Machine-learning estimates, not calculations

estimated r²SCAN predicts that diffusion of interstitial Br in β-Ga2O3 (+3 charge state) has a migration barrier of 0.73 eV.
ML-predicted HSE06 predicts that diffusion of interstitial C in bixbyite In2O3 (+4 charge state) has a migration barrier of 1.76 eV.